Machine-learning estimates, not calculations

Compound, Space group, Case, Functional, Result
monoclinic ZrO2, P21/c, lithium–titanium complex (Li_Zr–Ti_Zr), ML-estimated HSE06, complex binding energy (energy released on pairing) for Fermi level in the middle of the gap 0.38 eV
ZB InP, -, fluorine–nitrogen complex (F_i–N_i), ML-HSE06, complex binding energy (energy released on pairing) for F_i′ + N_i^{•} -> (F_i–N_i)^{×} 1.07 eV
zinc blende GaAs, -, titanium–copper complex (Ti_Ga–Cu_i), ML-HSE06, complex binding energy (energy released on pairing) for Fermi level at the conduction band minimum 0.38 eV
wurtzite AlN, -, titanium–manganese complex (Ti_Al–Mn_i), ML-estimated HSE06, complex binding energy (energy released on pairing) for Ti_Al^{•} + Mn_i^{•••} -> (Ti_Al–Mn_i)^{••••} -1.52 eV
sapphire (Al2O3), -, zinc–iron complex (Zn_Al–Fe_i), surrogate HSE06, complex binding energy (energy released on pairing) for Fermi level at the valence band maximum 0.31 eV
4H-SiC, P63mc, scandium–hydrogen complex (Sc_Si–H_i), ML-estimated HSE06, complex binding energy (energy released on pairing) for Fermi level at the valence band maximum 1.22 eV
wurtzite GaN, -, niobium–zinc complex (Nb_Ga–Zn_Ga), ML-estimated HSE06, complex binding energy (energy released on pairing) for Fermi level at the valence band maximum 0.76 eV
monoclinic HfO2, P21/c, calcium–nickel complex (Ca_Hf–Ni_i), surrogate HSE06, complex binding energy (energy released on pairing) for Ca_Hf′′ + Ni_i^{••} -> (Ca_Hf–Ni_i)^{×} 1.49 eV